Surrogate-model predictions for known or invented materials.

Calculations on MgCr2O4 (P21/m, No. 11) with ML-r²SCAN+U shifted to the HSE06 gap yield a refractive index at 589 nm of 2.07.

With ML-r²SCAN+rVV10, we obtain for Y3ThMg6Bi6 (Ama2, No. 40) an interband imaginary permittivity ε″ at 0.5 eV of 24.2.